# Values estimated by a neural network for real and hypothetical materials (not calculations)

With ML-r2SCAN+rVV10, we obtain for La (111) on TiO2-ended BaTiO3 (001) (cubic perovskite type) (remark: this method failed a lab check) a work of separation of 2.80 J/m².

With ML-r2SCAN+rVV10, we obtain for Ga (010) on Si2N2O (010) (sinoite type) (remark: this method failed a lab check) a work of separation of 1.66 J/m².

With ML-r2SCAN+rVV10, we obtain for Al (001) on K-ended KMgF3 (001) (cubic perovskite type) (remark: this method failed a lab check) a work of separation of 0.23 J/m².

Calculations on Pt (001) on YF3 (001) (β-YF3 type) with ML-r2SCAN+rVV10 (remark: this method failed a lab check) yield a work of separation of 0.71 J/m².

Calculations on Rh (111) on Sc2O3 (110) (bixbyite type) with ML-r2SCAN+rVV10 (remark: this method failed a lab check) yield a work of separation of 1.52 J/m².

With ML-r2SCAN+rVV10, we obtain for Ba (110) on Ti2N (111) (anti-rutile type) (remark: this method failed a lab check) a work of separation of 1.31 J/m².

With ML-r2SCAN+rVV10, we obtain for Mo(110) on TaN(110) (rock salt structure) (remark: this method failed a lab check) a work of separation of 4.64 J/m².

Calculations on CuAu (101) on Ta-ended Ta2AlC (0001) (211 MAX type) with ML-r2SCAN+rVV10 (remark: this method failed a lab check) yield a work of separation of 4.20 J/m².